Estimates, from a fitted model

For each compound: ML-estimated atomic volume [Å³]; ML-estimated modulus of elasticity [gigapascals]; ML-estimated Debye temperature Θ_D [kelvin]; ML-estimated thermal conductivity [W/(m K)]; ML-estimated volume modulus [GPa]
Mn2SnAl2O6F2 11.35, 166, 540, 2.80, 143
CoMg6Te2 22.6, 64, 290, 10.2, 47.4
Pd2Ag2Sr 20.2, 90, 230, 86, 84
CdLaO2 16.38, 109, 310, 2.51, 101
KCuTaH2O5 11.76, 82, 340, 2.17, 59
Bi2Co2MnB2O10 11.33, 109, 360, 1.79, 95
orthorhombic FeCu5Ce (Pnma, No. 62) 14.79, 104, 270, 17.7, 104
triclinic Ga9CrO18B2 (P1, No. 1) 10.71, 169, 530, 3.27, 157
TiNiN 10.16, 290, 570, 15.0, 229
Ge4B6S3O10 12.87, 100, 450, 5.3, 56
BiHg3AsS3 24.8, 30.6, 130, 0.461, 31.5
In0.5121Ga0.027Nb3Te4 24.8, 90, 210, 1.51, 74
FeTb2AsO7 12.57, 163, 440, 3.64, 152
P-62m Yb3Mn3Zn2Si 19.72, 92, 250, 2.10, 61
NaSbH3O3F 11.98, 36.5, 300, 1.27, 25.6
Os4Ga2Er 15.99, 219, 280, 9.0, 224